Calculated results with some random noise added

[approximate HSE06 hybrid DFT] alpha-Al2O3, interstitial hydrogen atom paired with an oxygen self-interstitial (remark: the host may rearrange around H_i–O_i(+3); the host may rearrange around O_i(+2)): association energy for H_i^{+} + O_i^{2+} -> (H_i-O_i)^{3+} (positive = bound) = -0.11 eV
[approximate HSE06 hybrid DFT] monoclinic HfO2, lanthanum substituting for hafnium paired with tungsten substituting for hafnium: association energy for Fermi level in the middle of the gap (positive = bound) = 0.69 eV
[approximate HSE06 hybrid DFT] quartz (SiO2) (No. 154), gallium substituting for silicon paired with germanium substituting for silicon: association energy for Fermi level in the middle of the gap (positive = bound) = 0.32 eV
[approximate r2SCAN meta-GGA] gallium nitride (GaN), diffusion of the Ti_Ga-Vac_Ga complex, charge state -2: migration barrier in the (0 0 1) plane = 2.54 eV